## SnCuEr₃S₇ (No. 173), Zr substituting for Er, at the allowed chemical potentials that minimize its formation energy
ML-r2SCAN with HSE06 band edges results
remark: further charges may be stable
formation energy for E_F in the middle of the band gap: 0.76 eV

## P63/mmc Tm(10-10) on P-31m InSiTe3(0001)
ML-r2SCAN+rVV10 with HSE06 band edges results
remark: this method failed a lab check; 4f levels left out
barrier height Φ_Bn: 0.11 eV

## amorphous Ge66Li13P13Y8 oxide
ML-r2SCAN+rVV10 results
remark: a learned potential made the glass
per-atom formation energy: -2.05 eV atom⁻¹

## (0 1 0) CaK₂GeO₄ surface (No. 7)
ML-r2SCAN results
VBM depth below vacuum: 4.17 eV

## Y2ZnSiO6 (Fdd2)
ML-r2SCAN results
remark: without LO-TO splitting
highest Γ-point phonon frequency: 941 1/cm

## a-SiO₂ covered by Ni₃Mg
ML-r2SCAN results
remark: a learned potential made the glass; this method failed a lab check
effective work function: 3.65 eV

## interface of β-Ga₀.₅Al₁.₅O₃ with β-Ga₁.₂₅Al₀.₇₅O₃ on β-AlGaO₃(2̄01)
an ML model of a dielectric-dependent hybrid + SOC results
remark: this method failed a lab check
valence-band offset (first layer minus the second layer): -0.27 eV

## TaZrN₂ (No. 123), neutral Zr-site vacancy, Zr-rich chemical potentials
ML-r2SCAN results
energy of formation: 1.45 eV